Estimates for ideal, clean interfaces

crystal & functional & remark & interfacial work of separation [J m-2] \\
\hline
Rh$_{2}$P(110) [Fm$\bar{3}$m] grown on NaYS$_{2}$(10$\bar{1}$1) [R$\bar{3}$m] & ML-predicted r2SCAN+rVV10 & this method failed a lab check: work of separation & 1.11 \\
Mg(10$\bar{1}$0) [P6$_{3}$/mmc] grown on NaMgAs(001) [P4/nmm] & ML-predicted r2SCAN+rVV10 & this method failed a lab check: work of separation & 0.46 \\
Ga$_{2}$O$_{3}$(100) [C2/m] grown on TiNiSn(100) [F$\bar{4}$3m] & ML-predicted r2SCAN+rVV10 & - & 0.89 \\
film of Mo(110) on B-terminated ScB$_{2}$(0001) & ML-predicted r2SCAN+rVV10 & this method has passed no lab check, and failed one on pairs that react & 6.11 \\
Pt$_{2}$Si(101) [I4/mmm] grown on ScNi$_{2}$(100) [Fd$\bar{3}$m] & ML-predicted r2SCAN+rVV10 & - & 3.94 \\
Li(111) [Im$\bar{3}$m] grown on InP(110) [F$\bar{4}$3m] & ML-predicted r2SCAN+rVV10 & this method failed a lab check: work of separation & 1.94 \\
Pnnm PtGe2(010) on P41212 Ti5Si4(001) & ML-predicted r2SCAN+rVV10 & - & 2.54 \\
Pca21 PtGeSe(010) on F-43m TmNiSb(100) & ML-predicted r2SCAN+rVV10 & - & 1.92 \\
I4/mcm Fe2B(001) on I41/a BaMoO4(101) & ML-predicted r2SCAN+rVV10 & this method failed a lab check: work of separation & 0.51 \\
Pt(111) [Fm$\bar{3}$m] grown on IrGe(001) [Pnma] & ML-predicted r2SCAN+rVV10 & - & 3.32 \\
Pm-3m Sr3SnO(100) on Fm-3m DyH2(111) & ML-predicted r2SCAN+rVV10 & - & 0.95 \\
R-3m SrSn2As2(0001) on I-42d AgInSe2(101) & ML-predicted r2SCAN+rVV10 & this method failed a lab check: work of separation & 0.39 \\
Al(100) [Fm$\bar{3}$m] grown on SiGe(110) [F$\bar{4}$3m] & ML-predicted r2SCAN+rVV10 & this method failed a lab check: work of separation & 1.99 \\
TiSi$_{2}$(001) [Fddd] grown on KNdS$_{2}$(0001) [R$\bar{3}$m] & ML-predicted r2SCAN+rVV10 & this method failed a lab check: work of separation & 0.32 \\
Pm-3m BaMoO3(100) on Pm-3m ZrIr3(111) & ML-predicted r2SCAN+rVV10 & - & 2.57 \\
CdSe(100) [F$\bar{4}$3m] grown on Na$_{3}$As(0001) [P6$_{3}$/mmc] & ML-predicted r2SCAN+rVV10 & - & 1 \\